Estimated by a model fitted to DFT

Compound & Theory & Remark & Ideal work of separation [J/m2] \\
\hline
Ce(111) on Nb2C(0001) (anti-CdI2 structure) & ML-predicted r²SCAN+rVV10 & this method has passed no lab check, and failed one on pairs that react & 3.35 \\
NdZn(111) [Pm$\bar{3}$m] on top of W(110) [Im$\bar{3}$m] & ML-predicted r²SCAN+rVV10 & - & 3.53 \\